These calculated values have been blurred a little, so none is exact

4H-silicon carbide (space group P6_3mc), Cl-on-C substitution paired with interstitial C (Cl_C–C_i) by approximate HSE06 (remark: Cl_C–C_i(+1) has rearranged away from the named sites) → E_bind (Cl_C⁺ + C_i⁰ ⇌ (Cl_C-C_i)⁺, isolated defects minus complex) 4.26 eV